formula & symmetry & method & direct-transition absorption onset at α = 10 × 10⁴ cm⁻¹ [eV] \\
\hline
IrFeMn$_{4}$O$_{6}$ & C2 & ML-r2SCAN+U shifted to the HSE06 gap & 2.10 \\
PuNiTlSe$_{3}$ & Pc & ML-r2SCAN+rVV10 shifted to the HSE06 gap & 1.50 \\
Zn2HgPt3Se9 & P4/m & ML-r2SCAN+rVV10 shifted to the HSE06 gap & 1.79 \\
FeBe2O6 & P-1 & ML-r2SCAN+U shifted to the HSE06 gap & 3.14 \\